# Neural-network predictions for known or invented materials

Q: What does ML-r2SCAN with HSE06 band edges give for an ErSi/c-BN(001) stack (remark: this method failed a lab check; 4f levels left out)?
A: The electron barrier is 3.4 eV.

Q: What does ML-r2SCAN with HSE06 band edges give for V3Rh on BAs(001) (remark: this method failed a lab check)?
A: The electron barrier is 1.2 eV.

Q: What does ML-r2SCAN with HSE06 band edges give for a W₅Si₃/Si(001) stack (remark: this method failed a lab check)?
A: The electron barrier is 0.6 eV.

Task: estimate the ML-r2SCAN with HSE06 band edges result for a LaCu₂/BeTe(110) stack (remark: this method failed a lab check).
Answer: electron barrier 1.3 eV

Task: estimate the ML-r2SCAN with HSE06 band edges result for an YSn₃/GaSb(001) stack (remark: this method failed a lab check).
Answer: electron barrier 0.1 eV

Q: What does ML-r2SCAN with HSE06 band edges give for ScRh3 on CdSe(0001) (remark: this method failed a lab check)?
A: The electron barrier is -0.5 eV.

Q: What does ML-r2SCAN with HSE06 band edges give for V on 4H-SiC(0001) (remark: this method failed a lab check)?
A: The electron barrier is 1.0 eV.

Q: What does ML-r2SCAN with HSE06 band edges give for SrGe on AlGaN2(0001) (remark: this method failed a lab check)?
A: The electron barrier is 0.8 eV.

Q: What does ML-r2SCAN with HSE06 band edges give for Ga on BAs(110) (remark: this method failed a lab check)?
A: The electron barrier is 1.6 eV.

Task: estimate the ML-r2SCAN with HSE06 band edges result for LaZn on AlGaAs2(001) (remark: this method failed a lab check).
Answer: electron barrier 0.5 eV

Task: estimate the ML-r2SCAN with HSE06 band edges result for HfRh3 on AlP(001) (remark: this method failed a lab check).
Answer: electron barrier 0.7 eV

Task: estimate the ML-r2SCAN with HSE06 band edges result for a HfSn/CdSe(0001) stack (remark: this method failed a lab check).
Answer: electron barrier -0.5 eV

Task: estimate the ML-r2SCAN with HSE06 band edges result for an YCu₂/Ga₂AsSb(001) stack (remark: this method failed a lab check).
Answer: electron barrier -0.2 eV

Q: What does ML-r2SCAN with HSE06 band edges give for LaGe on 3C-SiC(110) (remark: this method failed a lab check)?
A: The electron barrier is 0.6 eV.

Task: estimate the ML-r2SCAN with HSE06 band edges result for V2AlC on ZnO(10-10) (remark: this method failed a lab check).
Answer: electron barrier -0.2 eV

Q: What does ML-r2SCAN with HSE06 band edges give for a ZrRu/AlAs(001) stack (remark: this method failed a lab check)?
A: The electron barrier is 0.7 eV.

Q: What does ML-r2SCAN with HSE06 band edges give for a Ni₂Ga₃/AlAs(001) stack (remark: this method failed a lab check)?
A: The electron barrier is 0.9 eV.

Task: estimate the ML-r2SCAN with HSE06 band edges result for a TiAl₃/AlGaSb₂(001) stack (remark: this method failed a lab check).
Answer: electron barrier 0.4 eV

Task: estimate the ML-r2SCAN with HSE06 band edges result for a NbPt₂/AlP(001) stack (remark: this method failed a lab check).
Answer: electron barrier 0.8 eV

Task: estimate the ML-r2SCAN with HSE06 band edges result for a ScPd₂Ga/β-Ga₂O₃(010) stack (remark: this method failed a lab check).
Answer: electron barrier 0.2 eV

Q: What does ML-r2SCAN with HSE06 band edges give for a ZrPt₃/ZnO(0001̄) stack (remark: this method failed a lab check)?
A: The electron barrier is 0.5 eV.

Task: estimate the ML-r2SCAN with HSE06 band edges result for a BaSi/3C-SiC(001) stack (remark: this method failed a lab check).
Answer: electron barrier 0.4 eV

Q: What does ML-r2SCAN with HSE06 band edges give for Hf2Ga on InP(001) (remark: this method failed a lab check)?
A: The electron barrier is 0.3 eV.

Q: What does ML-r2SCAN with HSE06 band edges give for a HfGa₂/GaN(0001) stack (remark: this method failed a lab check)?
A: The electron barrier is 0.3 eV.

Task: estimate the ML-r2SCAN with HSE06 band edges result for a PtSi/GaN(0001̄) stack (remark: this method failed a lab check).
Answer: electron barrier 0.7 eV

Task: estimate the ML-r2SCAN with HSE06 band edges result for a NbH₂/AlGaAs₂(110) stack (remark: this method failed a lab check).
Answer: electron barrier 0.7 eV

Task: estimate the ML-r2SCAN with HSE06 band edges result for YC2 on Si(001) (remark: this method failed a lab check).
Answer: electron barrier 0.3 eV

Task: estimate the ML-r2SCAN with HSE06 band edges result for a Zr₃Si₂/Ga₂AsP(001) stack (remark: this method failed a lab check).
Answer: electron barrier 1.0 eV

Task: estimate the ML-r2SCAN with HSE06 band edges result for a ScSb/AlGaAs₂(001) stack (remark: this method failed a lab check).
Answer: electron barrier 0.9 eV

Task: estimate the ML-r2SCAN with HSE06 band edges result for a TiIr₃/diamond(111) stack (remark: this method failed a lab check).
Answer: electron barrier 4.3 eV

Q: What does ML-r2SCAN with HSE06 band edges give for a MgAg/ZnTe(001) stack (remark: this method failed a lab check)?
A: The electron barrier is 0.8 eV.

Task: estimate the ML-r2SCAN with HSE06 band edges result for HfMo2 on GaN(0001) (remark: this method failed a lab check).
Answer: electron barrier 0.8 eV